Ta6Co5Fe (Immm), (013) surface by ML-DFT-r2SCAN → surface energy per unit area 2.8 J m-2